Machine-learning estimates, not calculations

[surrogate r²SCAN+rVV10] film of TiSi2(010) [Cmcm] on orthorhombic Ca3VN3(100) (remark: this method failed a lab check: work of separation): work of separation = 1.7 J m⁻²
[surrogate r²SCAN+rVV10] film of cubic SrO(100) on cubic Cu3TaS4(100): work of separation = 0.96 J m⁻²
[surrogate r²SCAN+rVV10] Cmcm Pd3S(001) on C2/c Ta2O5(100) (remark: this method failed a lab check: work of separation): work of separation = 1.01 J m⁻²
[surrogate r²SCAN+rVV10] Fm-3m YH2(111) on Pm-3m ZrRu(100): work of separation = 3.34 J m⁻²
[surrogate r²SCAN+rVV10] film of cubic CeO2(110) on cubic RbCaF3(110): work of separation = 0.87 J m⁻²
[surrogate r²SCAN+rVV10] film of hexagonal Mg(0001) on tetragonal Zr3Te(110): work of separation = 2.44 J m⁻²
[surrogate r²SCAN+rVV10] film of cubic TmAu(100) on hexagonal Cd(10-11): work of separation = 2.21 J m⁻²
[surrogate r²SCAN+rVV10] film of fcc Co(110) on hexagonal BeO(11-20) (remark: this method failed a lab check: work of separation): work of separation = 0.88 J m⁻²